# Machine-learning estimates for known or invented materials

| crystal | space group | method | average electron effective mass [m_e] |
|---|---|---|---|
| cobalt gallate (CoGa₂O₄) | P6₃, no. 173 | ML-DFT (r2SCAN) | 0.32 |